ML estimates (not calculations):

Calculations on potassium trichloridocuprate(II) (KCuCl<sub>3</sub>) [Pbcn] with ML-r2SCAN+rVV10 shifted to the HSE06 gap yield a refractive index at long wavelengths of 1.8.
Calculations on FeTiO<sub>3</sub>F [Cc] with ML-r2SCAN+U shifted to the HSE06 gap yield a refractive index at long wavelengths of 2.2.
Calculations on CoTiSeO6 [P-31c] with ML-r2SCAN+U shifted to the HSE06 gap yield a refractive index at long wavelengths of 2.2.
With ML-r2SCAN shifted to the HSE06 gap, we obtain for Rb4Ni22RuO24 [P3m1] a refractive index at long wavelengths of 2.2.
Calculations on Y<sub>3</sub>CuO<sub>5</sub>(OH)<sub>3</sub> [P2<sub>1</sub>/m] with ML-r2SCAN+U shifted to the HSE06 gap yield a refractive index at long wavelengths of 1.9.
Calculations on Na<sub>3</sub>BiTeSe<sub>2</sub> [Pc] with ML-r2SCAN+rVV10 shifted to the HSE06 gap yield a refractive index at long wavelengths of 2.7.
Calculations on C<sub>18</sub>H<sub>20</sub>N<sub>2</sub>O<sub>14</sub>S<sub>2</sub> [P-1] with ML-r2SCAN+rVV10 shifted to the HSE06 gap yield a refractive index at long wavelengths of 1.8.
With ML-r2SCAN+rVV10 shifted to the HSE06 gap, we obtain for CH6ClN2LiO2 [Pmn21] a refractive index at long wavelengths of 1.54.
Calculations on TlSb<sub>3</sub>F<sub>18</sub> [P-3] with ML-r2SCAN+rVV10 shifted to the HSE06 gap yield a refractive index at long wavelengths of 1.52.
Calculations on silver metasilicate (Ag<sub>2</sub>SiO<sub>3</sub>) [R3m] with ML-r2SCAN+rVV10 shifted to the HSE06 gap yield a refractive index at long wavelengths of 2.0.
With ML-r2SCAN+rVV10 shifted to the HSE06 gap, we obtain for C<sub>12</sub>H<sub>15</sub>NO<sub>4</sub>S [P-1] a refractive index at long wavelengths of 1.7.
Calculations on Mg30AcVO32 [P4/mmm] with ML-r2SCAN+U shifted to the HSE06 gap yield a refractive index at long wavelengths of 1.8.
With ML-r2SCAN shifted to the HSE06 gap, we obtain for Li5BiSe4 [C2/m] a refractive index at long wavelengths of 2.6.
With ML-r2SCAN+rVV10 shifted to the HSE06 gap, we obtain for NaLaSeS [R3m] a refractive index at long wavelengths of 2.3.
Calculations on KNaLaNbO5 [P4/nmm] with ML-r2SCAN shifted to the HSE06 gap yield a refractive index at long wavelengths of 1.8.
Calculations on K<sub>2</sub>NaInBr<sub>4</sub> [P2/m] with ML-r2SCAN+rVV10 shifted to the HSE06 gap yield a refractive index at long wavelengths of 1.8.
With ML-r2SCAN+U shifted to the HSE06 gap, we obtain for MgReF<sub>6</sub> [P-31c] a refractive index at long wavelengths of 1.54.
With ML-r2SCAN shifted to the HSE06 gap, we obtain for Sn<sub>2</sub>SiO<sub>6</sub> [R-3m] a refractive index at long wavelengths of 1.9.
Calculations on Ba<sub>2</sub>BiCu<sub>2</sub>F<sub>11</sub> [P3<sub>2</sub>] with ML-r2SCAN shifted to the HSE06 gap yield a refractive index at long wavelengths of 1.56.
With ML-r2SCAN+rVV10 shifted to the HSE06 gap, we obtain for SrClI [C2/m] a refractive index at long wavelengths of 1.8.
With ML-r2SCAN+rVV10 shifted to the HSE06 gap, we obtain for Ca2CdSe3 [Pnma] a refractive index at long wavelengths of 2.4.
With ML-r2SCAN+rVV10 shifted to the HSE06 gap, we obtain for Cs<sub>2</sub>KInBi<sub>2</sub> [Ibam] a refractive index at long wavelengths of 3.0.
With ML-r2SCAN+U shifted to the HSE06 gap, we obtain for NaTcH<sub>2</sub>F<sub>8</sub> [Cccm] a refractive index at long wavelengths of 1.52.
With ML-r2SCAN+rVV10 shifted to the HSE06 gap, we obtain for CeTl<sub>6</sub>BiH<sub>18</sub>ClO<sub>12</sub> [P-1] a refractive index at long wavelengths of 1.9.